Estimated by a model fitted to DFT

* ZnS, +2 state of vacancy-mediated Se_S (V_S partner), zinc-blende: ML-r2SCAN migration energy 1.78 eV
* 4H-SiC, C interstitial next to the W-on-Si substitution: ML-HSE06 stabilization energy of the pair in W_Si(+1) + C_i(+1) → W_Si–C_i(+2) 1.04 eV
* diamond cubic Si, interstitial H atom in the first coordination shell of an extra Cr atom between lattice sites: surrogate HSE06 equilibrium binding energy at the conduction band's bottom 1.61 eV
* fluorite CeO2, substitutional Ge on the Ce sublattice paired with Si replacing a Ce atom: ML-HSE06 binding energy (positive if they attract) (Ge_Ce(0) + Si_Ce(0) → Ge_Ce–Si_Ce(0)) 0.44 eV
* sinoite (Si2N2O), Li interstitial and Ni at an interstitial site side by side: ML-estimated HSE06 (remark: shallow levels aren't counted) transition level above valence band (+2/+1) 1.5 eV
* wurtzite BeO, B on Be's site next to interstitial Li: ML-HSE06 binding energy of the -2 complex 3.27 eV
* hexagonal La2O3, Nb on La's site next to Sb on La's site: ML-HSE06 defect-pair binding energy for Nb_La(0) + Sb_La(0) → Nb_La–Sb_La(0) 0.45 eV
* SnO2 (P42/mnm), Mn migration by the vacancy mechanism, rutile, on Sn's site, paired with a vacancy of Sn, charge -1: estimated r2SCAN long-range migration barrier 3.42 eV
* wurtzite ZnO, 1NN complex of substitutional Sn on the Zn site with N at an interstitial site: ML-estimated HSE06 (remark: shallow levels aren't counted) +2/+1 thermodynamic level (from VBM) 0.46 eV
* rock-salt MgO, In_Mg substitution next to a vacancy on the Mg site: ML-predicted HSE06 association energy for In_Mg(+1) + v_Mg(+1) → In_Mg–v_Mg(+2) -0.09 eV
* monoclinic ZrO2 (P21/c), nearest-neighbour pair of one Be atom in place of a host Zr atom and the Ga-on-O substitution: surrogate HSE06 (remark: shallow levels aren't counted) location of ε(-1/-2) above the valence band edge 3.79 eV
* ZrSiO4, I substituting O and migrating via a O vacancy with charge +1, zircon-type: surrogate r2SCAN rate-limiting migration barrier 4.17 eV
* hexagonal GaN, substitutional beryllium on the gallium sublattice paired with interstitial nickel: ML-estimated HSE06 energy released by the reaction Be_Ga(-1) + Ni_i(0) → Be_Ga–Ni_i(-1) 0.61 eV
* alpha-Al2O3 (R-3c), Fe_Al-Zr_Al complex: ML-estimated HSE06 stabilization energy of the pair in Fe_Al(-1) + Zr_Al(+1) → Fe_Al–Zr_Al(0) 1.02 eV
* c-In2O3, Zn at an In site beside Ca at an In site: ML-HSE06 (remark: shallow levels aren't counted) -1/-2 transition level relative to the CBM (downward) 1.1 eV
* β-Ga2O3, As on O's site next to P on Ga's site: ML-estimated HSE06 binding energy (positive if they attract) (between neutral defects) 2.22 eV
* α-quartz SiO2, Na atom occupying a Si site next to substitutional Te on the O sublattice: ML-predicted HSE06 binding energy in the neutral charge state 6.14 eV
* polar orthorhombic HfO2, -1 state of As_O–V_O pair: ML-r2SCAN migration energy 3.02 eV
* C (Fd-3m), As_C-Ga_C complex: ML-estimated HSE06 binding energy (positive if they attract) (As_C(+1) + Ga_C(+1) → As_C–Ga_C(+2)) 0.09 eV
* bixbyite Sc2O3, nearest-neighbor pair of an O vacancy and a Zn_Sc substitution: ML-HSE06 (remark: shallow levels aren't counted) transition level below conduction band (0/-1) 1.57 eV
* HfZrO4 (Pc), N on O's site next to Ta on Zr's site, an ordered alloy: ML-estimated HSE06 (remark: shallow levels aren't counted) ε(+3/+2) referenced to the valence band edge 1.55 eV
* quartz-type GeO2, S on the O site beside a Be atom occupying a Ge site: ML-HSE06 (remark: shallow levels aren't counted) transition level below conduction band (+2/+1) 3.61 eV
* zinc-blende SiGe, N on Ge's site next to Sc on Si's site, an ordered alloy: ML-estimated HSE06 complex binding energy, N_Ge(+1) + Sc_Si(-1) → N_Ge–Sc_Si(0) 1.63 eV
* zinc-blende InP, nearest-neighbor pair of a Ga_P substitution and substitutional Al on the In sublattice: estimated HSE06 (remark: shallow levels aren't counted) energy of the +1/0 transition below the conduction band bottom 0.8 eV
* wurtzite AlN (P63mc), single Ge atom replacing Al paired with one Ba atom in place of a host Al atom at nearest-neighbour distance: ML-estimated HSE06 binding energy for E_F pinned at the valence band's top -0.29 eV
* zinc-blende GaAs, Sb at a site normally held by Ga with N occupying one As site as its nearest neighbour: ML-HSE06 (remark: shallow levels aren't counted) +2/+1 ionization level above the VBM 0.82 eV
* zinc-blende AlAs, Fe on Al's site next to Mo on Al's site: surrogate HSE06 Fermi-level-dependent binding energy at mid-gap 0.53 eV
* zinc-blende GaSb, V_Sb-Li_i complex: estimated HSE06 (remark: shallow levels aren't counted) transition level below conduction band (-1/-2) 0.07 eV
* β-Si3N4, Ca on Si's site next to Re on Si's site: estimated HSE06 (remark: shallow levels aren't counted) E_C − ε(0/-1) 3.74 eV
* CdTe (F-43m), migration of interstitial Pt, zinc-blende, charge +1: ML-predicted r2SCAN long-range migration barrier 0.57 eV
* rhombohedral LaAlO3, Mo on Al's site next to Sr on La's site: estimated HSE06 binding energy for Mo_Al(+3) + Sr_La(-1) → Mo_Al–Sr_La(+2) 0.49 eV
* bulk 2H-WSe2, F_i-F_i complex: ML-estimated HSE06 neutral-state association energy 0.13 eV